Neural-network predictions for materials that may not exist (not first-principles results).

ML-r2SCAN meta-GGA run on Cu2MgSiSe4 in Ibam (remark: without LO-TO splitting) finished: highest phonon wavenumber at q = 0 (without LO–TO splitting) = 433 cm^-1